The numbers that follow are not calculations or measurements: all are machine-learned estimates of what the specified method would give. Some random noise has been added.

The entry for a single sodium interstitial located at the Si(110)/Pt7Cu (relaxed from COD 9017665) boundary (remark: an idealized interface) records the ML-estimated DFT (r2SCAN) segregation energy (negative when the best interface site is more stable than a site inside the semiconductor) as about -1.7 eV.
The table lists the ML-estimated DFT (r2SCAN) interfacial segregation energy for substitutional boron on the Si site in the interfacial region of a-Al2Ti2O7/Si(001) (remark: an idealized interface; a learned potential made the glass) as -0.2 eV.
The ML-estimated DFT (r2SCAN) prediction for the segregation energy (dopant energy at the best interface site minus that inside the semiconductor) of the Be_Si substitutional defect at the interface of Pt (fcc) on Si(110) (remark: an idealized interface) is -2.4 eV.
For a system consisting of interstitial ruthenium at the Ni (fcc)/SiGe(110) interface (remark: an idealized interface), the ML-estimated DFT (r2SCAN) energy of segregation (dopant at the optimal interface site minus dopant in the semiconductor) is -2.15 eV.
Next is interstitial nitrogen located at the SiGe(001)/Tl boundary (remark: an idealized interface), where ML-estimated DFT (r2SCAN) puts the segregation energy at -1.62 eV.
The segregation energy (minimum dopant energy over interface sites minus its energy within the semiconductor) for zinc occupying one Ge site at the Ge(110) face beneath a layer of Be (remark: an idealized interface), according to ML-estimated DFT (r2SCAN), is about -1.36 eV.
Within ML-estimated DFT (r2SCAN), the segregation energy (energy change on moving the dopant from inside the semiconductor to its most stable interface site) for nitrogen at an interstitial site at the interface of TiB2 on Si(111) (remark: an idealized interface) comes to -2.5 eV.
Density functional theory with ML-estimated DFT (r2SCAN) puts the interface segregation energy (lowest-energy interface site minus semiconductor bulk site) for the Zr5Si3/Si(111) heterointerface hosting tellurium on the Si sublattice (remark: an idealized interface) at -1.8 eV.
The entry for interstitial tungsten placed at the a-Zr0.9Al0.1O1.95-on-Si(001) interface (remark: an idealized interface; a learned potential made the glass) records the ML-estimated DFT (r2SCAN) segregation energy per atom (most stable interface position minus a position inside the semiconductor) as about -0.1 eV.
Going by ML-estimated DFT (r2SCAN), the interfacial segregation energy (energy at the preferred interface site, taking the semiconductor interior as zero) for indium on a host lattice site at the Ge(111) face beneath a layer of Zr (remark: an idealized interface) should be -0.6 eV.
For the Li_i defect at an interface site in the Ni3Ge/Si(110) stack (remark: an idealized interface), the solute segregation energy (energy with the dopant at its preferred interface site less that with it in the semiconductor) expected from ML-estimated DFT (r2SCAN) is -0.69 eV.
ML-estimated DFT (r2SCAN) predicts the bulk-to-interface segregation energy for an interstitial chlorine atom at the a-Lu0.8Ti0.2O1.6/Si(001) interface (remark: an idealized interface; a learned potential made the glass) to be -4.4 eV.
Within ML-estimated DFT (r2SCAN), the segregation energy (best interface site versus semiconductor bulk, negative values favour pile-up) for an extra lithium atom between lattice sites at the buried interface of Pt-covered Si(111) (remark: an idealized interface) comes to about -1.4 eV.
ML-estimated DFT (r2SCAN) | the Ta5Si3 (relaxed from COD 1528331)/Si(111) heterointerface hosting niobium at an interstitial site (remark: an idealized interface) | segregation energy per dopant atom | -2.4 eV
We report the ML-estimated DFT (r2SCAN) interfacial segregation energy for oxygen at an interstitial site at the Er/Si(111) interface (remark: an idealized interface) as -3.7 eV.
In ML-estimated DFT (r2SCAN), the segregation energy (minimum dopant energy over interface sites minus its energy within the semiconductor) associated with chromium at an interstitial site at the Si(110) face beneath a layer of Sn (remark: an idealized interface) is about -1.2 eV.
